ML-HSE gives the (10-11) surface plane of AgGdSe2 (space group R-3m) (from the bulk band edges) an E_vac − E_VBM of 5.74 eV.
ML-r²SCAN gives Cs2KNa2LiF6 (space group Pm) a shear modulus of elasticity of 16.9 GPa.
ML-r2SCAN+rVV10 with HSE06 band edges gives NaCl-type LuN (100) contacted by MAX-phase Ti2AlN (0001), coincidence cell 2 (remark: this method failed a lab check) a ΦBn of -0.11 eV.
ML-r2SCAN+rVV10 predicts that amorphous As34Ge13W35S18 (remark: a learned potential made the glass) has a formation energy E_f of -0.05 eV atom⁻¹.
ML-r²SCAN predicts that Mg3GeO4 (space group P212121) has an E_form of -2.47 eV atom⁻¹.
ML-r2SCAN+rVV10 gives Mg2CdZn2Se5 (space group C2) a shear modulus of elasticity of 20.4 GPa.
ML-r2SCAN+rVV10 gives the (0 0 1) surface plane of Mg4CdS5 (space group I4/m) a surface energy γ of 0.61 J/m².
ML-r²SCAN predicts that the (1 0 3) surface plane of BaCu2Ga5 (space group Immm) has a work function of 3.70 eV.
ML-r²SCAN predicts that Ba5Mn3O15(NO3) (space group P63cm) has a mh* of 13.7 m_0.
ML-DD-RSH-CAM predicts that N vacancy in Mg8B5N10I (space group Imma) (remark: further charges may be stable) has a (+1/0) CTL above the VBM of 4.39 eV.
ML-HSE06 + SOC gives an InAsP (P fraction 0.6875)/In0.6875Ga0.3125As0.625Sb0.375 heterostructure on InAs(001) (remark: this method failed a lab check) a conduction-band offset (In0.6875Ga0.3125As0.625Sb0.375 minus InAs0.3125P0.6875) of -0.11 eV.
ML-r²SCAN predicts that the (1 0 2) surface plane of LaMg3As3 (space group Pnma) has a surface energy γ of 0.69 J/m².
an ML model of a dielectric-dependent hybrid + SOC predicts that a β-AlIn0.5Ga0.5O3/β-AlGaO3 heterostructure on β-Ga2O3(−201) (remark: this method failed a lab check) has a valence-band offset (β-AlIn0.5Ga0.5O3 minus β-AlGaO3) of 0.43 eV.
ML-HSE predicts that SrBi4Hf2Sn2O15 (space group Cmc21) has a predicted bandgap energy of 3.91 eV.
ML-r2SCAN on a learned potential's paths predicts that Ba migration by the vacancy mechanism in Ba3ZnTi4O12 (space group I4mm) (charge: 2, path: the easiest) has a migration barrier of 4.35 eV.
ML-r2SCAN+D4 gives Nd2(C2H10Br2)(SO4)4 (space group P-1) (remark: 4f levels left out) a predicted bandgap energy of 4.54 eV.